Compound; Space group; Functional; High-frequency dielectric constant ε∞
tetragonal TiMg2InS4; I-42m, #121; ML-r2SCAN meta-GGA; 6.30